# Values estimated by a neural network for materials that may not exist

## a-Si₂₉.₄Y₁₂.₆O₁₈.₆N₃₉.₄
ML-r2SCAN with HSE06's shift results
remark: a learned potential made the glass; this method failed a lab check
predicted optical band gap (Tauc): 4.3 eV